Surrogate-model predictions

alpha-quartz silicon(IV) oxide [P3221], Mg–Na defect pair (Mg_Si–Na_i) | ML-estimated HSE (remark: shallow levels aren't counted) | trap level Et − Ev (+/0) 1.46 eV
monoclinic zirconium(IV) oxide, La–Na defect pair (La_Zr–Na_i) | ML-predicted HSE (remark: shallow levels aren't counted) | trap level Et − Ev (2+/+) 0.27 eV